We used a machine-learned model to estimate what the named method would give for every value below; these are not calculations or measurements. Some random noise has been added.

For the segregation energy for the As-on-Si substitution at the interface of Ti5Ge3 on SiGe(110) (remark: an idealized interface), the ML-estimated r2SCAN value is -1.4 eV.
If ML-estimated r2SCAN is used for the RuAl(110)/Mo2C(111) (ζ-Fe2N structure) boundary decorated with 1.0e15 atoms/cm² of F (remark: not checked against measurements), the resulting relaxed separation work (lower of the values for leaving the impurity on the film or on the substrate) is 1.1 J/m².
In the ML-estimated HSE06 description of Be at a site normally held by Ge adjacent to interstitial Ru in germanium, the pair stabilization energy (energy saved by combining two neutral defects into a neutral complex) is about 1.8 eV.
ML-estimated r2SCAN+rVV10 puts the work of separation after relaxation for an overlayer of Bi(0001) on orthorhombic perovskite-type LaScO3(010) with O at an areal density of 13.0 nm^-2 at the buried interface (remark: this method failed a lab check: a work of adhesion's change between two substrates) at 1.48 J/m2.
The ML-estimated r2SCAN data give the interfacial segregation energy (energy at the preferred interface site, taking the semiconductor interior as zero) for Bi at a site normally held by Si at the interface of Si(001) with an overlayer of amorphous Si0.9Ge0.1O2 (remark: an idealized interface; a learned potential made the glass) as -0.1 eV.
Checked the ML-estimated HSE06 binding energy (neutral pair relative to its separate neutral parts, positive if bound) for SiGe, ordered as zinc blende (the real alloy is random) with an extra Ru atom between lattice sites sitting right next to interstitial Ru and got about 0.6 eV.
Note that the ML-estimated r2SCAN relaxed work of separation (cost per unit area of detaching the film, with the impurity on the more favourable face) for Ag(111) on molybdenum disilicide-type WSi2(001) with 12.2 F atoms per square nanometre where the two meet (remark: not checked against measurements) is 0.18 J/m2.
The ML-estimated r2SCAN prediction for the relaxed work of separation of the interface between Au(111) and baddeleyite-type ZrO2(001) containing N impurities at 6.2e14 cm⁻² (remark: not checked against measurements) is 0.0 J/m².
Using ML-estimated HSE06, we find that the pair binding energy (neutral charge states, negative if unbound) for a pair of adjacent defects in bulk 2H-MoS2 comprising an interstitial Ru atom and one F atom in an interstitial position is 2.2 eV.
System: a substitutional Au atom and one Ag atom in an interstitial position on neighbouring sites in Si; functional: ML-estimated HSE06; neutral-state binding energy: 1.37 eV.
The short answer is that the ML-estimated r2SCAN segregation energy (minimum dopant energy over interface sites minus its energy within the semiconductor) for the W interstitial where PtGa2 meets Si(111) (remark: an idealized interface) is -2.5 eV.
According to ML-estimated r2SCAN, the dopant segregation energy (positive if the dopant prefers the semiconductor interior to every interface site) for the IrSi/SiGe(110) interface with substitutional N on the Si site (remark: an idealized interface) equals -1.5 eV.
The short answer is that the ML-estimated r2SCAN work of separation (relaxed separated slabs minus the joined interface, per unit area, with the impurity on its preferred side) for the Au(111)-on-scheelite-type BaWO4(001) interface carrying F at a dose of 1.2e15 cm^-2 (remark: not checked against measurements) is 0.5 J/m².
ML-estimated HSE06 attachment energy (one extra neutral interstitial joining a neutral cluster, positive if bound) for the Hf_i defect bound to a vacancy whose nearest neighbours include three C in Ge (Fd-3m): 6.3 eV.
The table lists the ML-estimated HSE06 association energy (energy released on pairing, with all species neutral) for one S atom in place of a host O atom immediately neighbouring substitutional Ni on the Hf site in HfSiO4 as 2.16 eV.
For the defect-pair binding energy for Te on a host lattice site and a single H interstitial side by side in germanium (remark: all defects neutral), the ML-estimated HSE06 value is 1.0 eV.
